Estimated by a model fitted to DFT

{"formula": "3C-carborundum", "case": "migration of the Cr interstitial, charge state +2", "xc": "ML-r2SCAN", "migration barrier [eV]": 3.18}
{"formula": "α-quartz germanium oxide", "case": "migration of the Mn interstitial, charge state +1", "xc": "ML-estimated r2SCAN", "migration barrier [eV]": 0.3}
{"formula": "zinc blende gallium(III) arsenide", "case": "Ta–vacancy pair moving on the Ga sublattice, charge state -2", "xc": "ML-r2SCAN", "migration barrier [eV]": 2.04}
{"formula": "orthorhombic yttrium trifluoride", "case": "migration of the S interstitial, charge state -2", "xc": "ML-estimated HSE06", "migration barrier [eV]": 1.08}